GeIn3SbTe7's room-temperature ML-estimated κ_L is 0.71 W/mK.
Ca2.1La1.9Bi3 is associated with an ML-estimated volume per atom of 31 Å³.
// NaAl0.99Ga0.01Si (P4/nmm): ML-estimated lattice constant c is 8.11 Å
Note that the room-temperature ML-estimated elastic stiffness constant C12 of AlSn3 is 57 gigapascals.
Hi all, just a reminder that the ML-estimated formation enthalpy of Na2V is 0.19 eV/atom.
The ML-estimated heat of formation of Zr2O3 is usually quoted as -3.35 eV/atom.
CaAlSi4N7 has an ML-estimated energy gap of 4.94 electron-volts.
In MgSe2, ML-estimated thermal conductivity is 2.62 W/(m K).